Predictions of a model fitted to DFT for known or invented materials

At the ML-r2SCAN level, a CuGa$_{2}$/AlGaSb$_{2}$(001) Schottky contact shows an interface energy of 0.6 J/m². At the ML-r²SCAN+rVV10 level, rhombohedral ordered Ba$_{3}$AlSb$_{1.5}$As$_{1.5}$ (R3m, no. 160) shows a hole mass of 0.8 m_e. At the ML-HSE06 with spin–orbit coupling level, the interface of GaAs$_{0.5}$P$_{0.5}$ with In$_{0.75}$Al$_{0.25}$P, strained to InP (110) (remark: this method failed a lab check) shows an electron barrier from the first layer into the second of 0.3 eV. At the ML-r²SCAN+U level, a (010)-oriented orthorhombic MgNiTa$_{2}$O$_{7}$ surface (Pma2, no. 28) shows a surface energy of 1.3 J/m². At the ML-r²SCAN+rVV10 level, hexagonal CeGdH$_{2}$At$_{4}$ (P$\bar{6}$m2, no. 187) shows an estimated band gap of 0.8 eV. At the ML-HSE06 level, a substitutional N impurity at the O site in rhombohedral AgGaO$_{2}$ (R$\bar{3}$m, no. 166) (remark: further charges may be stable) shows a transition level above valence band (+1/0) of 0.1 eV. According to an ML model of a learned potential, amorphous Sb16Si3S39Se42 has a density of 3.8 g/cm³. According to ML-r2SCAN, non-crystalline iron-zirconium-boron (63 at.% Fe, 10 at.% Zr and 27 at.% B) (remark: a learned potential made the glass; the modulus is about 15% above a fully relaxed glass's) has a Young's modulus of 174 GPa. According to ML-HSE06, monoclinic TiMn$_{2}$Mo$_{2}$O$_{12}$ (P2/c, no. 13) has an electronic permittivity of 5.3. At the ML-HSE06 level, a substitutional N impurity at the O site in monoclinic Mg$_{5}$ZnO$_{6}$ (C2/m, no. 12) (remark: further charges may be stable) shows a transition level above valence band (0/-1) of 2.0 eV. At the ML-r2SCAN level, a (22$\bar{1}$)-oriented monoclinic Cu$_{2}$Au$_{2}$In surface (C2/c, no. 15) shows a surface energy of 0.9 J/m². According to ML-HSE06 with spin–orbit coupling, Al0.8125In0.1875N/Al0.5625Ga0.4375N on GaN(0001) (remark: this method failed a lab check) has an electron barrier from the first layer into the second of 0.3 eV. At the ML-r²SCAN+rVV10 level, Si:H glass (36 at.% H, ρ = 2.124 g/cm³) (remark: a learned potential made the glass) shows a Young's modulus of 81 GPa. According to ML-r2SCAN, rhombohedral La$_{2}$MgIr$_{3}$ (R$\bar{3}$m, no. 166) has a bulk modulus of 133 GPa. According to ML-r2SCAN, Bi$_{3}$Ru in contact with a-Al$_{2}$O$_{3}$ (remark: a learned potential made the glass) has a unrelaxed work of separation of 0.1 J/m². According to ML-r²SCAN+rVV10, LiZn(100) [Fd$\bar{3}$m] on TiTe$_{2}$(0001) [P$\bar{3}$m1] (remark: this method failed a lab check) has a work of separation of 0.9 J/m². At the ML-r2SCAN level, Mg2Mo2C3 (R-3m) shows a bulk modulus of 153 GPa. According to ML-r²SCAN+rVV10, CuAlSe$_{2}$(103) [I$\bar{4}$2d] on Sr$_{4}$P$_{2}$O(001) [I4/mmm] (remark: this method failed a lab check) has a work of separation of 1.0 J/m². According to ML-r²SCAN+rVV10 with HSE06 band edges, Mg(0001) on a B$_{2}$O$_{3}$(01$\bar{1}$1) substrate has an electron barrier of 2.5 eV. At the ML-r2SCAN level, monoclinic MgZnCdSe$_{3}$ (Cc, no. 9) (remark: without LO-TO splitting) shows a highest zone-center phonon of 292 cm⁻¹. At the ML-HSE06 level, tetragonal Li$_{21}$La$_{4}$Ag$_{3}$As$_{12}$ (P4$_{1}$, no. 76) shows an estimated band gap of 1.3 eV. At the ML-r2SCAN level, Ba$_{3}$Sb in contact with a-ZrO$_{2}$, interfacial oxygen 2 nm⁻² (remark: a learned potential made the glass) shows a unrelaxed work of separation of 3.1 J/m². At the ML-r²SCAN+rVV10 with HSE06 band edges level, the Pt(110)/ML BiOBr contact (remark: this method failed a lab check) shows an electron barrier of -0.2 eV. According to ML-r2SCAN, YPO4 (P6422) has an estimated band gap of 6.1 eV.